copper strontium tin selenide (SrCu2SnSe4) [I222] was studied in ML-r2SCAN+rVV10, where its me* equals 0.42 m₀.

Within ML-r2SCAN+rVV10 with HSE06 band edges, a Hf atom occupying a Mg lattice site in AgMg2AlTe4 [I-42m] (remark: further charges may be stable) is found to have a (1+/0) CTL above the VBM of 1.60 eV.

the β-Al0.75Ga1.25O3–β-Al0.75In0.25GaO3 heterointerface, (010) orientation, at the in-plane lattice constant of β-Al0.5Ga1.5O3 was studied in an ML model of a dielectric-dependent hybrid with spin–orbit coupling (remark: this method failed a lab check), where its CBO (β-Al0.75In0.25GaO3 − β-Al0.75Ga1.25O3) equals -0.30 eV.

Ti3Zn [P63/mmc] was studied in ML-PBEsol, from the Fermi surface, where its average plasma frequency ωp equals 2.30 eV.

LiScSiO4 [Pnma] was studied in ML-DFT-r2SCAN, where its ε(0) equals 11.3.

melt-quenched amorphous Ge30.2Ta4.2La3.4O34.8N27.4 was studied in ML-r2SCAN+rVV10 (remark: a learned potential made the glass), where its Young's modulus equals 98 GPa.

Within ML-r2SCAN+rVV10 with HSE06 band edges, monolayer ZrNCl on NiSi2(110) (remark: this method failed a lab check) is found to have an Ec − EF at the interface of 0.27 eV.

Within ML-DFT-PBEsol, Ag4S3 [R-3m] is found to have a predicted VBM–CBM gap of 0.00 eV.

NiCdCr4Se8 [R3] was studied in ML-DFT-r2SCAN (remark: without LO-TO splitting), where its maximum zone-center phonon frequency (no LO-TO splitting) equals 271 1/cm.

CrGe3 [Cmmm] was studied in ML-DFT-r2SCAN, where its enthalpy of formation equals 0.16 eV/atom.

melt-quenched amorphous Ga19.9Ta12.6La2.4O65 was studied in ML-r2SCAN+rVV10 (remark: a learned potential made the glass), where its formation energy E_f equals -2.56 eV/atom.

Within ML-r2SCAN with HSE06's shift, melt-quenched amorphous sodium-antimony-sulfur (17 at.% Na, 17 at.% Sb and 66 at.% S) (remark: a learned potential made the glass; this method failed a lab check) is found to have a predicted Tauc band gap of 2.04 eV.

Within ML-DFT-HSE06, Li2CuVO4 [Pmn21] is found to have a predicted VBM–CBM gap of 2.79 eV.

CsCuScF6 [P-1] (temperature: 300) was studied in ML-r2SCAN+rVV10, where its average LTC at 300 K excluding isotope scattering, from r2SCAN Boltzmann transport calculations equals 1.20 W/(m·K).

Within ML-DFT-r2SCAN, CaMg2Ag(010) [Cmcm] is found to have a work function of 2.81 eV.

Within ML-DFT-r2SCAN, Sr2Cu3Al6 [P-62m] is found to have a plasma frequency of 4.19 eV.

amorphous Ge52S23Te25 was studied in ML-r2SCAN with HSE06's shift (remark: a learned potential made the glass; this method failed a lab check), where its predicted Tauc band gap equals 0.49 eV.

Within ML-DFT-r2SCAN, BaSrTiGeO6 [F-43m] is found to have an enthalpy of formation of -2.93 eV/atom.

Within ML-DFT-r2SCAN, the (Hf_Sc + Sc_Hf) defect complex in Hf2ScCu6 [P6/mmm] (charge: 0) is found to have a total energy change on exchanging the positions of two nearby atoms of 0.02 eV.

Rb3BeI5 [I4/mcm] was studied in ML-r2SCAN+rVV10, where its enthalpy of formation equals -1.41 eV/atom.

Within ML-r2SCAN+rVV10, amorphous Ti50Te29Pb21 oxide (remark: a learned potential made the glass) is found to have a formation energy E_f of -2.32 eV/atom.

melt-quenched amorphous Ge17.3Te7.8Si4.8La4.1O66 was studied in ML-r2SCAN+rVV10 (remark: a learned potential made the glass), where its density equals 4.51 g/cm^3.

Within ML-DFT-HSE06, Rb2ZrOs3O12 [Cm] is found to have a predicted VBM–CBM gap of 0.33 eV.

Within ML-r2SCAN+rVV10, BaAg2Br4 [I-42d] is found to have an incompressibility of 28.9 GPa.